Surrogate-model predictions

Calculations on bromine diffusing interstitially in boron nitride (BN) (space group F-43m, cubic) (zinc-blende, 1+ charge state) with estimated r2SCAN yield a migration barrier of 2.75 eV. Calculations on the Re_Hf–Li_i pair in ferroelectric orthorhombic hafnium dioxide with ML-HSE06 yield a binding energy E_b for (Re_Hf-Li_i) (q = 0) formed from Re_Hf (q = -1) + Li_i (q = +1) (positive = bound) of 0.54 eV. Calculations on Ge on Y's site next to Zn on Y's site in cubic Y2O3 (space group Ia-3) with ML-HSE06 yield a binding energy E_b for (Ge_Y-Zn_Y) (q = -3) formed from Ge_Y (q = -2) + Zn_Y (q = -1) (positive = bound) of -0.02 eV. With ML-estimated HSE06, we obtain for the Cl_C–K_C pair in 4H-silicon carbide a binding energy E_b for (Cl_C-K_C) (q = +5) formed from Cl_C (q = +3) + K_C (q = +2) (positive = bound) of -0.97 eV. With ML-predicted HSE06, we obtain for the C_O–Cr_i pair in baddeleyite (zirconium oxide) (remark: shallow levels aren't counted) a (2+/+) charge transition level above the VBM of 2.53 eV. With surrogate HSE06, we obtain for the Cl_O–Mo_Ga pair in beta-gallia a binding energy E_b for (Cl_O-Mo_Ga) (q = +3) formed from Cl_O (q = +1) + Mo_Ga (q = +2) (positive = bound) of -1.03 eV. Calculations on the Mn_Zr–H_i pair in HZO (HfZrO4) (space group Pc, monoclinic) (ordered alloy) with surrogate HSE06 (remark: shallow levels aren't counted) yield a (3-/4-) charge transition level above the VBM of 4.72 eV. With estimated HSE06, we obtain for the Cd_Si–Zr_Si pair in beta-silicon nitride (remark: shallow levels aren't counted) a (-/2-) charge transition level below the CBM of 4.07 eV. With estimated HSE06, we obtain for Al on Sn's site next to Lu on Sn's site in rutile SnO2 (space group P42/mnm) (remark: shallow levels aren't counted) a (+/0) charge transition level above the VBM of 0.36 eV. With ML-HSE06, we obtain for the Re_Ca–Na_i pair in calcium fluoride (CaF2) (space group Fm-3m, cubic) a binding energy E_b for (Re_Ca-Na_i) (q = -2) formed from Re_Ca (q = -2) + Na_i (q = 0) (positive = bound) of 1.58 eV. With surrogate HSE06, we obtain for the S_O–N_i pair in quartz (silicon dioxide) (space group P3221, trigonal) a binding energy E_b for neutral defects (positive = bound) of 0.66 eV. Calculations on molybdenum diffusing interstitially in strontium titanium oxide (SrTiO3) (space group I4/mcm, tetragonal) (tetragonal, 2+ charge state) with estimated HSE06 yield a migration barrier of 1.84 eV.